Surrogate-model predictions

At the ML-r²SCAN level, K_i diffusion in cuprite cuprous oxide (1+ charge state) shows a migration barrier of 0.23 eV.
According to ML-predicted r²SCAN, Br migration by the interstitial mechanism in MoS2 (P63/mmc) (bulk 2H, charge +3) has a migration barrier of 0.95 eV.
According to estimated r²SCAN, vacancy-assisted diffusion of substitutional nitrogen on carbon sites in 4H-silicon carbide (neutral charge state) has a migration barrier of 3.79 eV.
At the ML-HSE level, Ti_i diffusion in diamond-cubic carbon (2+ charge state) shows a migration barrier of 1.94 eV.
According to surrogate r²SCAN, Co_i diffusion in tetragonal zirconia (neutral charge state) has a migration barrier of 1.38 eV.
At the surrogate r²SCAN level, Ga_i diffusion in rutile tin dioxide (1+ charge state) shows a migration barrier of 0.55 eV.
At the ML-r²SCAN level, W_i diffusion in θ-alumina (6+ charge state) shows a migration barrier of 2.6 eV.
At the surrogate HSE level, Pd_i diffusion in wurtzite beryllium oxide (2+ charge state) shows a migration barrier of 1.35 eV.
According to ML-predicted r²SCAN, W_i diffusion in monoclinic hafnium oxide (neutral charge state) has a migration barrier of 2.81 eV.
At the surrogate r²SCAN level, Mo_i diffusion in anatase titanium dioxide (6+ charge state) shows a migration barrier of 2.26 eV.
According to ML-r²SCAN, K_i diffusion in zincblende indium phosphide (1+ charge state) has a migration barrier of 1.14 eV.
According to ML-estimated r²SCAN, Cu_i diffusion in bulk 2H-tungsten disulfide (neutral charge state) has a migration barrier of 0.65 eV.